Machine-learning estimates, not calculations

We ran ML-HSE06 on the Cu_i-O_i pair in baddeleyite-type HfO2 and found that its neutral-state association energy is 3.91 eV.
We ran ML-HSE06 on one Mo atom in place of a host Ga atom and substitutional Al on the Ga site side by side in wurtzite GaN (P63mc) and found that its binding energy of the complex formed via Al_Ga(0) + Mo_Ga(+3) → Al_Ga–Mo_Ga(+3) is -0.16 eV.
When Ag substituting for Si next to B on the Si site in diamond cubic Si is calculated with ML-HSE06, the binding energy (positive if they attract) (Ag_Si(+1) + B_Si(-1) + h⁺ → Ag_Si–B_Si(+1)) is 0.73 eV.
We ran ML-predicted HSE06 on B replacing a C atom next to Bi replacing a C atom in 4H-SiC and found that its binding energy for B_C(0) + Bi_C(+1) → B_C–Bi_C(+1) is 0.98 eV.